compound, space group, functional, wavelength at the reflectance minimum [nm]
ScNiCu2, I-4m2, ML-r²SCAN, 488
SmFe4Ga6, I-42m, ML-r²SCAN, 512
Mg6Cu5Au, Immm, ML-r²SCAN, 717
BaMg2Zn4Ga, R-3m, ML-r²SCAN, 604
MgZr2Bi8Pd3, P31m, ML-r²SCAN, 517
La6Al7Ga14Cu3, C2, ML-r²SCAN, 543
Hf2V2Ni, I4/mmm, ML-r²SCAN, 427
Au4In2SnGa, Fmmm, ML-r²SCAN, 653
NbIn4TeMo2Se11, Pmn21, ML-r2SCAN+rVV10, 537
La7Mg4PdPt12, P-6m2, ML-r²SCAN, 512
Sc3GdSb, I4/mcm, ML-r²SCAN, 471
CaGaAl, I4/mcm, ML-r²SCAN, 552
HfSn3, Pm-3m, ML-r²SCAN, 502
ScGe3Zn9, C2/m, ML-r²SCAN, 528
Zr2Sc3V6Cr4Fe3, P4/mmm, ML-r²SCAN, 483
RhZnCu, P4/nmm, ML-r²SCAN, 494